Machine-learning estimates, not calculations

Within ML-estimated r²SCAN+rVV10, a Tl(10-10)/Ti2AlC(0001) junction is found to have an ideal work of separation (W_sep) of 2.4 J/m2.
a Hf3Si2(110)/MgBr2(0001) junction was studied in ML-estimated r²SCAN+rVV10 (remark: this method failed a lab check: work of separation), where its ideal work of separation (W_sep) equals 0.5 J/m2.